Estimated by a model fitted to DFT

Pnma TiSi (001)/P-3m1 HfS2 (0001) interface by ML-predicted r2SCAN+rVV10 (remark: this method failed a lab check: work of separation) -> work per unit area to separate the interface into two free surfaces 0.92 J m-2
P-3m1 MgBr2 (0001)/R-3m KLaS2 (0001) interface by ML-predicted r2SCAN+rVV10 -> work per unit area to separate the interface into two free surfaces 0.18 J m-2
P6/mmm ScB2 (0001)/Pmmn Cu3Sn (001) interface by ML-predicted r2SCAN+rVV10 -> work per unit area to separate the interface into two free surfaces 3.03 J m-2
Pm-3m Ti3InN (100)/I4/mmm MoSi2 (001) interface by ML-predicted r2SCAN+rVV10 -> work per unit area to separate the interface into two free surfaces 3.35 J m-2
Pnma Ni2Ge (100)/Pnma ZrGe (001) interface by ML-predicted r2SCAN+rVV10 -> work per unit area to separate the interface into two free surfaces 3.09 J m-2
R-3 MgPSe3 (0001)/P63mc AlN (0001)A interface by ML-predicted r2SCAN+rVV10 -> work per unit area to separate the interface into two free surfaces 0.39 J m-2
P4/mmm CoPt(001) on Pnma SrNbO3(010) by ML-predicted r2SCAN+rVV10 -> work per unit area to separate the interface into two free surfaces 2.98 J m-2
Fd-3m Co3O4 (100)/Pm-3m SrTiO3 (100) interface by ML-predicted r2SCAN+rVV10 -> work per unit area to separate the interface into two free surfaces 2.36 J m-2